# ML estimates for real and hypothetical materials (not calculations)

cubic GeTe (100) covered by cubic SrTiO3 (110) was studied in ML-r²SCAN+rVV10 (remark: this method failed a lab check), where its W_sep equals 0.5 J m⁻².
orthorhombic RuP2 (010) covered by orthorhombic RuAs2 (101) was studied in ML-r²SCAN+rVV10 (remark: this method failed a lab check), where its W_sep equals 2.4 J m⁻².
Within ML-r²SCAN+rVV10, fcc Co (111) covered by cubic ZnGa2O4 (100) (remark: this method failed a lab check) is found to have a W_sep of 2.4 J m⁻².
Within ML-r²SCAN+rVV10, Pnnm CuSe2(010) on I4/mcm Ta2Ni(101) (remark: this method failed a lab check) is found to have a W_sep of 4.1 J m⁻².
Within ML-r²SCAN+rVV10, tetragonal InGaP2 (100) [zincblende (110)] covered by TiO2 (110) (P42/mnm) (remark: this method failed a lab check) is found to have a W_sep of 0.5 J m⁻².
orthorhombic Ca2Si (100) covered by cubic Li2S (111) was studied in ML-r²SCAN+rVV10 (remark: this method failed a lab check), where its W_sep equals 0.7 J m⁻².
tetragonal GeO2 (110) covered by hexagonal WC (10-11) was studied in ML-r²SCAN+rVV10 (remark: this method failed a lab check), where its W_sep equals 2.1 J m⁻².
apatite Ca5P3O12F (11-20) covered by hexagonal WS2 (0001) was studied in ML-r²SCAN+rVV10 (remark: this method failed a lab check), where its W_sep equals 0.3 J m⁻².
Fd-3m C(111) on P-1 Bi4O7(010) was studied in ML-r²SCAN+rVV10 (remark: this method failed a lab check), where its W_sep equals 1.5 J m⁻².
Pm-3m SrMg(100) on Fm-3m CaF2(110) was studied in ML-r²SCAN+rVV10 (remark: this method failed a lab check), where its W_sep equals 0.6 J m⁻².
trigonal MgBr2 (0001) covered by monoclinic ZnAs2 (100) was studied in ML-r²SCAN+rVV10 (remark: this method failed a lab check), where its W_sep equals 0.2 J m⁻².
Fm-3m Al(100) on P4/nmm NaMgAs(001) was studied in ML-r²SCAN+rVV10 (remark: this method failed a lab check), where its W_sep equals 0.5 J m⁻².
Within ML-r²SCAN+rVV10, cubic HfO2 (110) covered by triclinic Te3SeO8 (001) (remark: this method failed a lab check) is found to have a W_sep of 0.9 J m⁻².
Within ML-r²SCAN+rVV10, Pnnm OsP2(010) on Pm-3m SrTiO3(100) (remark: this method failed a lab check) is found to have a W_sep of 0.9 J m⁻².
orthorhombic NiGe (001) covered by hexagonal BeO (11-20) was studied in ML-r²SCAN+rVV10 (remark: this method failed a lab check), where its W_sep equals 0.6 J m⁻².
Within ML-r²SCAN+rVV10, marcasite-type OsSb2 (010) covered by cubic NaBr (110) (remark: this method failed a lab check) is found to have a W_sep of 0.4 J m⁻².
I41/a BaMoO4(112) on P-43m Cu3VSe4(100) was studied in ML-r²SCAN+rVV10 (remark: this method failed a lab check), where its W_sep equals 0.7 J m⁻².
Within ML-r²SCAN+rVV10, P21212 As2SO6(001) on Fm-3m MgO(100) (remark: this method failed a lab check) is found to have a W_sep of 0.4 J m⁻².
Within ML-r²SCAN+rVV10, X1-La2SiO5 (10-1) covered by cubic BaSnO3 (110) (remark: this method failed a lab check) is found to have a W_sep of 1.6 J m⁻².
Within ML-r²SCAN+rVV10, α-W (100) covered by hexagonal WN (0001) (remark: this method failed a lab check) is found to have a W_sep of 6.8 J m⁻².
mullite-type Bi2Al4O9 (100) covered by rhombohedral AlF3 (10-11) was studied in ML-r²SCAN+rVV10 (remark: this method failed a lab check), where its W_sep equals 0.5 J m⁻².
orthorhombic Zn2SnO4 (001) [spinel (100)] covered by tetragonal BaMoO4 (001) was studied in ML-r²SCAN+rVV10 (remark: this method failed a lab check), where its W_sep equals 1.1 J m⁻².
Within ML-r²SCAN+rVV10, trigonal Te (10-10) covered by NaCl-type ThSe (100) (remark: this method failed a lab check) is found to have a W_sep of 1.7 J m⁻².
Within ML-r²SCAN+rVV10, cubic AlP (110) covered by cubic YZn (110) (remark: this method failed a lab check) is found to have a W_sep of 2.2 J m⁻².